Estimates for ideal, clean interfaces

At the estimated r2SCAN+rVV10 level, Pm-3m TaIr3(110) on I-42d ZnSiAs2(110) (remark: this method failed a lab check: work of separation) shows a work of separation of 3.7 J/m².

At the estimated r2SCAN+rVV10 level, ZrTe₂(0001) on a TiAl(001) substrate shows a work of separation of 2.1 J/m².

According to estimated r2SCAN+rVV10, FePt(001) on an Ag₂BaS₂(0001) substrate (remark: this method failed a lab check: work of separation) has a work of separation of 1.8 J/m².

According to estimated r2SCAN+rVV10, YPt₂(110) on a Ti₅Si₃(101̄1) substrate has a work of separation of 4 J/m².

According to estimated r2SCAN+rVV10, Pnma IrSi(101) on P4/nmm BaHBr(001) (remark: this method failed a lab check: work of separation) has a work of separation of 0.4 J/m².

At the estimated r2SCAN+rVV10 level, FePt(100) on a ZnGeAs₂(110) substrate (remark: this method failed a lab check: work of separation) shows a work of separation of 2.3 J/m².

According to estimated r2SCAN+rVV10, NbAs(103) on a Pt(100) substrate has a work of separation of 3.6 J/m².

At the estimated r2SCAN+rVV10 level, Os(101̄1) on a FeNi₃(110) substrate shows a work of separation of 5.3 J/m².

At the estimated r2SCAN+rVV10 level, CaIn₂P₂(101̄0) on a RbLuS₂(101̄4) substrate shows a work of separation of 0.5 J/m².

According to estimated r2SCAN+rVV10, Cmcm Hf3AlN(021) on I4/mmm TiGa3(112) has a work of separation of 3.2 J/m².

At the estimated r2SCAN+rVV10 level, ErMg(111) on a ZrB₂(112̄0) substrate shows a work of separation of 3.4 J/m².

At the estimated r2SCAN+rVV10 level, P-3m1 Ta2C(0001) on P63/mmc Sm(0001) shows a work of separation of 3.3 J/m².

At the estimated r2SCAN+rVV10 level, NiB(010) on a GeSe(100) substrate (remark: this method failed a lab check: work of separation) shows a work of separation of 1.2 J/m².

According to estimated r2SCAN+rVV10, RuB₂(100) on a DyH₂(110) substrate has a work of separation of 2.2 J/m².

At the estimated r2SCAN+rVV10 level, Im-3m Ir3Ge7(100) on R-3m KPrS2(10-14) (remark: this method failed a lab check: work of separation) shows a work of separation of 0.9 J/m².

According to estimated r2SCAN+rVV10, RuSb₂(110) on a cubic BN(110) substrate has a work of separation of 0.5 J/m².